| Compound | Space group | Theory | G [GPa] |
|---|---|---|---|
| KTa3S6 | P63/mcm | ML-r²SCAN | 24.8 |
| Hf2AgSnAu12 | C2/m | ML-r²SCAN | 29.1 |